Machine-learning estimates, not calculations

{"compound": "SrWO4(101) [I41/a]/BiO2(111) [C2/c] interface", "method": "estimated r²SCAN+rVV10", "work of separation [J/m²]": 0.68}
{"compound": "NbN(001) (rock salt type) covered by Zn(0001)", "method": "estimated r²SCAN+rVV10", "remark": "this method has passed no lab check, and failed one on pairs that react", "work of separation [J/m²]": 1.28}
{"compound": "PaAs2(001) [P4/nmm]/Cu2ZnSnS4(100) [I-4] interface", "method": "estimated r²SCAN+rVV10", "remark": "this method failed a lab check: work of separation", "work of separation [J/m²]": 0.98}
{"compound": "Nb(111) [Im-3m]/ScN(100) [Fm-3m] interface", "method": "estimated r²SCAN+rVV10", "remark": "this method failed a lab check: work of separation", "work of separation [J/m²]": 2.4}